Q: What does ML-r2SCAN+rVV10 give for a-Ga26Ge5P13Te56 (at.%) (remark: a learned potential made the glass)?
A: The ρ is 5.16 g/cm³.

Q: What does ML-r2SCAN with HSE06 band edges give for a vacancy on the niobium sublattice in NbHfSi2N5 (R3m, no. 160) (remark: further charges may be stable)?
A: The E(0/1-) - E_VBM is 0.57 eV.

Q: What does ML-r²SCAN give for a (01-1)-oriented Bi8Ni4ThHf6S9 surface (P1, no. 1)?
A: The vacuum work function is 4.19 eV.

Task: estimate the ML-HSE06 + SOC result for the AlAs1−xPx (x = 0.25)/GaAs1−xPx (x = 0.8125) heterojunction (substrate: InP(001)) (remark: this method failed a lab check).
Answer: valence band lineup (AlAs0.75P0.25 measured from GaAs0.1875P0.8125) -0.44 eV

Q: What does ML-r2SCAN+rVV10 with HSE06 band edges give for Fm-3m Rh(110) on Cmc21 Gd3GaO6(110) (remark: this method failed a lab check; 4f levels left out)?
A: The Schottky barrier Φn is 2.38 eV.

Q: What does ML-HSE06 + SOC give for the AlxGa1−xAs (x = 0.1875)/In0.3125Al0.6875As0.375P0.625 heterojunction (substrate: AlAs0.9375P0.0625(001)) (remark: this method failed a lab check)?
A: The conduction band lineup (In0.3125Al0.6875As0.375P0.625 measured from Al0.1875Ga0.8125As) is -0.01 eV.

Q: What does ML-r²SCAN give for a (110)-oriented Ho2NbTc2 surface (I4/mmm, no. 139)?
A: The surface formation energy is 1.60 J m-2.

Task: estimate the ML-r²SCAN result for a-TiO2–MgO (73 mol% TiO2, 27 mol% MgO) (remark: a learned potential made the glass).
Answer: ΔEf -2.82 eV/atom